A fitted model's guesses for materials that may not exist:

bilayer MnPS3 was studied in ML-r2SCAN+rVV10 (remark: this method failed a lab check), where its work of separation equals 0.247 J m⁻².
two-layer LiNH$_3$I was studied in ML-r2SCAN+rVV10 (remark: this method failed a lab check), where its work of separation equals 0.272 J m⁻².
Within ML-r2SCAN+rVV10, bilayer Ta2Te (remark: this method failed a lab check) is found to have a work of separation of 0.524 J m⁻².
bilayer Mo5P2Se4 was studied in ML-r2SCAN+rVV10 (remark: this method failed a lab check), where its work of separation equals 0.374 J m⁻².
two-layer Mn$_2$PI$_2$ was studied in ML-r2SCAN+rVV10 (remark: this method failed a lab check), where its work of separation equals 0.257 J m⁻².
Within ML-r2SCAN+rVV10, two-layer CaCl$_2$(H$_2$O)$_2$ (remark: this method failed a lab check) is found to have a work of separation of 0.410 J m⁻².
two-layer CuFeP$_2$Se$_6$ was studied in ML-r2SCAN+rVV10 (remark: this method failed a lab check), where its work of separation equals 0.281 J m⁻².
Within ML-r2SCAN+rVV10, two-layer HfTeI$_2$ (remark: this method failed a lab check) is found to have a work of separation of 0.229 J m⁻².
two-layer Pd$_2$TlS$_3$ was studied in ML-r2SCAN+rVV10 (remark: this method failed a lab check), where its work of separation equals 0.501 J m⁻².
Within ML-r2SCAN+rVV10, two-layer Nb$_2$PdS$_6$ (remark: this method failed a lab check) is found to have a work of separation of 0.350 J m⁻².
Within ML-r2SCAN+rVV10, bilayer AlPS4 (remark: this method failed a lab check) is found to have a work of separation of 0.203 J m⁻².
two-layer ZrTe was studied in ML-r2SCAN+rVV10 (remark: this method failed a lab check), where its work of separation equals 0.493 J m⁻².